trigonal CaPdTeO6 in P312, trigonal
functional: ML-r2SCAN
shear modulus: 56 GPa

monoclinic Cu2HgSnTeSe3 in Cm, monoclinic, (010) face
functional: ML-r2SCAN
adsorption energy of OH by r2SCAN: 0.47 eV

rhombohedral KCu3S2 in R-3m, rhombohedral, (10-11) face
functional: ML-r2SCAN+rVV10
ionization potential: 3.84 eV

PdSn on 3C-SiC(001)
functional: ML-r2SCAN
interface energy: 1.53 J/m²

SrHfO3 (001)/Mg3Nb6O11 (11-20)
functional: ML-r2SCAN+rVV10 with HSE06 band edges
valence offset (film less substrate): -3.68 eV

tetragonal AgMg2InS4 in I-42m, tetragonal, (101) face, from the bulk band edges
functional: ML-HSE06
ionization potential: 6.68 eV

F-43m InSb(110) on P3221 SiO2(01-11)
functional: ML-r2SCAN+rVV10 with HSE06 band edges
valence offset (film less substrate): 4.09 eV

tetragonal Ti4MoRh3 in I4/mmm, tetragonal
functional: ML-r2SCAN
plasma frequency: 3.57 eV

Ta2Ge3Se in P21/m, (001) surface
functional: an ML model of the study of adsorption in HSE06 (starting from r2SCAN's structures)
adsorption energy of F by HSE06: -0.32 eV

Na2MgTe2 in Ibam
functional: ML-r2SCAN
bulk modulus: 21.4 GPa

orthorhombic MnPt2Ga2 in Pmmn, orthorhombic
functional: ML-r2SCAN
plasma frequency: 4.99 eV

Mn2Nb5Cr3P5 in P-62m
functional: ML-r2SCAN, from the Fermi surface
mean plasma frequency: 1.86 eV